{"formula": "C14H15FO3S", "sg": "P-1, triclinic", "case": "(10-1) surface, from the bulk band edges", "xc": "ML-HSE06", "ionisation energy [eV]": 6.1}
{"formula": "GaS (0001) [P6_3/mmc] with a LaBi (100) [Fm-3m] overlayer", "xc": "ML-r2SCAN+rVV10 with HSE06 band edges", "remark": "this method failed a lab check", "barrier height ΦBn [eV]": 0.2}
{"formula": "R-3m Y2C(0001) on Fm-3m ZrO2(111)", "xc": "ML-r2SCAN+rVV10 with HSE06 band edges", "remark": "this method failed a lab check", "barrier height ΦBn [eV]": 0.4}
{"formula": "Ag3SF", "sg": "R3, rhombohedral", "xc": "ML-r²SCAN", "static k value": 13}
{"formula": "TiO2 (101) [I4_1/amd] on top of As2Te3 (001) [C2/m], coincidence cell 2", "xc": "ML-r2SCAN+rVV10", "remark": "this method failed a lab check", "ideal work of separation (W_sep) [J/m^2]": 0.3}
{"formula": "KTlRuF6", "sg": "I-4m2", "case": "Ru and Tl on each other's sites, charge: 0", "xc": "ML-r²SCAN", "energy required to interchange two atoms on nearby lattice sites [eV]": 2.9}
{"formula": "AlZnLa3Se7", "sg": "P6_3, hexagonal", "case": "Se vacancy, in the growth that favours it most", "xc": "ML-r2SCAN+rVV10 with HSE06 band edges", "remark": "further charges may be stable", "ΔHf (EF = E_VBM + Eg/2) [eV]": 1.5}
{"formula": "Au10Zr24B12PS", "sg": "P2_1/m, monoclinic", "xc": "ML-r²SCAN", "ΔHf [eV per atom]": -0.8}
{"formula": "Ga4VO7", "sg": "Cmcm, orthorhombic", "xc": "ML-HSE06", "estimated band gap [eV]": 1.1}
{"formula": "Zn2TiTe4", "sg": "Pnnm", "xc": "ML-r2SCAN+rVV10", "bulk modulus [GPa]": 39}
{"formula": "V2BiGdO8", "sg": "I-4m2, tetragonal", "case": "at 300 K", "xc": "ML-r2SCAN+U", "monoisotopic lattice thermal conductivity [W/mK]": 2.7}
{"formula": "Sr2CaTeO6", "sg": "P-3m1", "xc": "ML-r²SCAN", "effective mass of electrons [mₑ]": 0.5}
{"formula": "junction between SrZrxTi1−xO3 (x = 0.25) and LaGaxSc1−xO3 (x = 0.5) (substrate: BaSnO3(001))", "xc": "an ML model of a dielectric-dependent hybrid + spin-orbit coupling", "remark": "this method failed a lab check", "valence band discontinuity ΔEv (positive if higher in SrZr0.25Ti0.75O3) [eV]": 0.2}
{"formula": "TlCs4F5", "sg": "I4/m, tetragonal", "xc": "ML-r²SCAN", "hole effective mass mp* [mₑ]": 1.4}
{"formula": "PtGe3O8", "sg": "Immm, orthorhombic", "case": "substitutional Cl on the O site", "xc": "ML-HSE06", "remark": "further charges may be stable", "(+/0) defect level above the top of the valence band [eV]": 2.5}
{"formula": "Pt3Sn (111)/Nb2O5 (111) interface", "xc": "ML-r2SCAN+rVV10 with HSE06 band edges", "barrier height ΦBn [eV]": 0.9}
{"formula": "KIO2", "sg": "Cmcm", "xc": "ML-r²SCAN", "hole effective mass mp* [mₑ]": 1.5}
{"formula": "interface between Au5Sn and ZnS (110)", "xc": "ML-r2SCAN with HSE06 band edges", "remark": "this method failed a lab check", "barrier height ΦBn [eV]": 1.7}
{"formula": "junction between SrHfxTi1−xO3 (x = 0.25) and KSbO3 (substrate: PbSn0.5Ti0.5O3(001))", "xc": "an ML model of a dielectric-dependent hybrid + spin-orbit coupling", "remark": "this method failed a lab check", "valence band discontinuity ΔEv (positive if higher in SrHf0.25Ti0.75O3) [eV]": 0.4}
{"formula": "junction between LaAlxY1−xO3 (x = 0.25) and BaxCa1−xSnO3 (x = 0.5) (substrate: BaTiO3(001))", "xc": "an ML model of a dielectric-dependent hybrid + spin-orbit coupling", "remark": "this method failed a lab check", "valence band discontinuity ΔEv (positive if higher in LaAl0.25Y0.75O3) [eV]": 0.8}
{"formula": "Ta4CSe5", "sg": "C2/m, monoclinic", "xc": "ML-r²SCAN", "shear modulus [GPa]": 52}
{"formula": "Pd2RuLa3Li3", "sg": "P-62m, hexagonal", "xc": "ML-r²SCAN", "shear modulus [GPa]": 17}
{"formula": "Ga2AsP", "sg": "P-4m2, tetragonal", "case": "substitutional Mg on the Ga site, in the growth that favours it most", "xc": "ML-r2SCAN with HSE06 band edges", "remark": "further charges may be stable", "ΔHf (EF = E_VBM + Eg/2) [eV]": 0.3}
{"formula": "BaGa2Bi2", "sg": "R-3m", "xc": "ML-r2SCAN+rVV10", "bulk modulus [GPa]": 40}